Please note that all values here are machine-learned estimates of the indicated method's results, not actual calculations or measurements. Some random noise has been added.

With surrogate r2SCAN+rVV10, the impurity-modified work of separation for an interface holding 6.6 N atoms per square nanometre between AgMg(110) and W2B(101) (CuAl2 structure) (remark: this method has passed no lab check, and failed one on pairs that react) is 2.3 J/m².
For the relaxed separation work of the Cu(111)/NiSi(011) (MnP structure) interface after the addition of S at 12.1 atoms per nm² (remark: not checked against measurements), surrogate r2SCAN yields about 0.9 J/m2.
Evaluating the work of adhesion (energy per area to part the interface into relaxed surfaces, leaving the impurity where the energy is lower) for Ru(0001)/ZrO2(-111) (baddeleyite structure) with Al at 3/4 monolayer coverage between film and substrate (remark: not checked against measurements) with surrogate r2SCAN gives 1.6 J/m2.
Q: What is the surrogate r2SCAN+rVV10 relaxed adhesion energy (work per area to split the interface, minimized over which surface keeps the impurity) for Au(111) on TaSi2(10-11) (C40 structure) with Mn at a dose of 9.0e14 cm^-2 between them (remark: this method has passed no lab check, and failed one on pairs that react)? A: 2.8 J/m².
Question: For the Cd(0001)-on-lithium niobate-type LiNbO3(11-20) interface carrying H at a dose of 1.1e15 cm^-2 (remark: not checked against measurements), what is the work of separation (relaxed, with the impurity staying on whichever surface gives the lower energy) in surrogate r2SCAN? Answer: about 0.02 J/m2.
Using surrogate r2SCAN, we find that the interfacial work of separation (both surfaces relaxed, impurity retained by the one that binds it more strongly) for Os(0001) in contact with VB(111) (CrB structure) across an interface containing 7.6 H atoms per square nanometre (remark: not checked against measurements) is 3.4 J/m².
With surrogate r2SCAN+rVV10, the relaxed work of separation (impurity left on the energetically preferred surface) for Ni(001) deposited over an amount of Zr equivalent to 3/4 ML on spinel-type MgGa2O4(001) (remark: this method failed a lab check: a work of adhesion's change between two substrates) is about 2.09 J/m2.
